Surrogate-model predictions

Task: estimate the ML-predicted r²SCAN+rVV10 result for Pd(001) on β-NaFeO2-type LiGaO2(100) (remark: this method failed a lab check: a work of adhesion's change between two substrates).
Answer: interfacial cleavage energy 1.81 J/m2

Q: What does ML-predicted r²SCAN+rVV10 give for YPt2(111)/trigonal SiO2(10-10) (remark: this method failed a lab check: work of separation)?
A: The work of separation (WoS) is 3.92 J/m2.

Task: estimate the ML-predicted r²SCAN+rVV10 result for ZrMo2(100)/bcc W(110).
Answer: work of separation (WoS) 5.18 J/m2

Q: What does ML-predicted r²SCAN+rVV10 give for Ni3C(01-12)/Nb5Si3(110)?
A: The work of separation (WoS) is 4.61 J/m2.

Task: estimate the ML-predicted r²SCAN+rVV10 result for YSb(100)/Cu2CdSiTe4(001) (remark: this method failed a lab check: work of separation).
Answer: work of separation (WoS) 0.99 J/m2

Q: What does ML-predicted r²SCAN+rVV10 give for NdZn(100)/HfH2(112)?
A: The work of separation (WoS) is 2.25 J/m2.

Q: What does ML-predicted r²SCAN+rVV10 give for Zn(0001)/Ti6O(10-10)?
A: The work of separation (WoS) is 3.26 J/m2.

Q: What does ML-predicted r²SCAN+rVV10 give for SrS(100)/MgTa2O6(100)?
A: The work of separation (WoS) is 0.54 J/m2.